# A fitted model's guesses for materials that may not exist

[ML-r2SCAN] Ti4Mn3CoO12 (space group Amm2), neutral O vacancy, O-rich: formation energy = 4.87 eV
[ML-HSE06] O4VW (space group No. 7): predicted band gap = 0.91 eV
[ML-r2SCAN] KBa2AlO4 (space group Pnma): mean electron effective mass = 0.72 electron masses
[ML-r²SCAN+rVV10] TaVO5(100) on a trigonal SiO2(10-10) substrate (remark: this method failed a lab check): work of separation = 2.25 J/m²
[ML-r²SCAN+rVV10] TiO2-ended BaTiO3(001) with a Tl(0001) overlayer (remark: this method failed a lab check): work of separation = 0.73 J/m²
[ML-r²SCAN+rVV10 with HSE06 band edges] polar orthorhombic hafnia-type HfO2(210) with a Pt3Sn(111) overlayer: electron barrier = 3.25 eV
[ML-r²SCAN+rVV10] germanium niobium zinc oxide glass (Ge0.61Nb0.28Zn0.11O2.03) (remark: a learned potential made the glass): density = 4.07 g/cm³
[ML-r²SCAN with HSE06 band edges] 4H-SiC(000-1)–ZrBi interface (remark: this method failed a lab check): electron barrier = 1.48 eV
[ML-HSE06, on the structure from r²SCAN+rVV10] I2Mg (space group No. 164): electronic permittivity in HSE06 = 3.99
[ML-r2SCAN] C8Hf5NbSc2 (space group No. 194): shear modulus = 171 GPa
[ML-HSE06] Ag3SbTe (space group No. 26): predicted band gap = 0.00 eV
[ML-HSE06 on a learned potential's paths] CsInO4Si (space group No. 148), interstitial cesium (Cs_i) diffusion, ion charge: 2, path: the easiest: migration barrier = 0.40 eV
[ML-r²SCAN+U] Lu4MgO7 (space group No. 35), at a temperature of 300 K: isotopically pure lattice thermal conductivity = 5.2 W/(m K)
[ML-r2SCAN] Ba2CRu2Si2 (space group No. 12): plasma frequency = 2.82 eV
[ML-PBEsol + spin-orbit coupling] Co2LaMn3 (space group No. 38): resistivity at 300 K = 135 μΩ cm
[ML-r2SCAN] KMo2O4 (space group No. 2), (11-2) facet: surface energy = 0.71 J/m²
[ML-r2SCAN] HfHo2O5 (space group No. 176) (remark: without LO-TO splitting): highest zone-center phonon frequency = 755 cm⁻¹
[ML-r²SCAN+rVV10] K7As12N13O28 (space group P6/mmm): hole mass = 5.0 m_e
[ML-r²SCAN+rVV10 with HSE06 band edges] Nb5Te4(100)/Ag2BaSnS4(010) (remark: this method failed a lab check): electron barrier = 0.49 eV
[ML-r²SCAN+U] O12Sb4V (space group No. 1): bulk modulus = 121 GPa
[an ML model of a dielectric-dependent hybrid + spin-orbit coupling] KNbO3/PbZrO3 interface, (001) orientation, at the in-plane lattice constant of PbSn0.75Ti0.25O3 (remark: this method failed a lab check): electron barrier from the first layer into the second = 1.30 eV
[ML-r²SCAN+rVV10] 1L WSe2/TiN(110) interface: unrelaxed work of separation = 1.03 J/m²
[ML-r²SCAN+rVV10 with HSE06 band edges] monoclinic Ga2O3(100) on top of Ba2CaWO6(001): valence offset (film less substrate) = -0.47 eV
[ML-r2SCAN] Ca3Pd3Zn (space group No. 63), (130) facet: work function = 3.10 eV